| crystal | symmetry | functional | imaginary part of the dielectric constant due to interband transitions at 0.5 eV |
|---|---|---|---|
| Mn3Zn11 | Immm | ML-r²SCAN | 79 |
| Pt3Y2Zn | P63/mmc | ML-r²SCAN | 64 |
| HfMgRhZr | F-43m | ML-r²SCAN | 42.0 |
| CrNi2Se6 | Pm-3n | ML-r2SCAN+rVV10 | 40.6 |
| Ce3Mn4Sn4 | Immm | ML-r²SCAN | 31.8 |
| Ca2MgSn | P21/m | ML-r²SCAN | 13.4 |
| Pd5PtTi2 | Pbam | ML-r²SCAN | 12.8 |
| La4OP2Sb | Cmcm | ML-r2SCAN+rVV10 | 14.1 |
| FeGe2YZn | P3m1 | ML-r²SCAN | 38.9 |
| Sn2GeSe3 | Immm | ML-r2SCAN+rVV10 | 17.1 |
| As3La2Pt4Sn | P-4m2 | ML-r²SCAN | 54 |
| O5PuRb2 | P4/mmm | ML-r²SCAN | 0.97 |
| AlCaFeIr2 | I-4m2 | ML-r²SCAN | 38.6 |
| CaFe | R-3m | ML-r2SCAN+rVV10 | 41.2 |
| Ge8In3La2Mo4Y6Zn | Pna21 | ML-r²SCAN | 37.0 |
| CaScInZn | P4mm | ML-r²SCAN | 38.1 |